Y₂ClO₂F (P4₂/nmc) by ML-r2SCAN+U shifted to the HSE06 gap -> index of refraction at 589 nm 1.9